Estimates, from a fitted model

# ML-estimated formation enthalpy [eV/atom]; ML-estimated melting point [K]; ML-estimated thermal conductivity λ [W/(m K)]; ML-estimated volume per atom V₀ [Å³]; ML-estimated Debye temperature Θ_D [kelvin]
Rb2KErCl6, -2.5 1069 1.0 33 180
Rb2Ta6PbCl18, -1.5 907 1.3 25 163
SrMgSi2O6, -3.3 1678 4.2 11.6 592
SrBr2O6, -0.8 776 1.6 16.4 257
La15SmO24 [C2], -3.7 2326 2.5 17.6 358
Na2PdF6, -2.2 786 2.1 13.0 304
Ba2MoS4, -1.7 1560 1.0 26 232
AsBiF8 [P21/m], -2.3 515 0.9 14.8 213